* R-3 ZnSnF6(01-12) on P63mc InN(10-10): ML-r²SCAN+rVV10 with HSE06 band edges VBO (ZnSnF6 − InN) -4.1 eV